Estimated by a model fitted to DFT

According to estimated HSE06, As on Si's site next to interstitial H in 3C-SiC has an energy released by the reaction As_Si(+1) + H_i(-1) → As_Si–H_i(0) of 0.42 eV.